# Estimates from a network trained on simulations for possibly hypothetical materials

Crystal & Space group & Method & Result \\
\hline
SbCu$_{6}$Al & Cmmm & ML-r²SCAN & highest plasma frequency 6.63 eV \\
Rb2TlIrF6 & Fm-3m & ML-r²SCAN with spin–orbit coupling & valence spin splitting 0.00 meV \\
VTaMn$_{4}$ & F-43m & ML-r²SCAN & Young's modulus 215 GPa \\
SrMg$_{3}$Al & P6$_{3}$/mmc & ML-r²SCAN & states at Fermi level 0.436 per eV per atom \\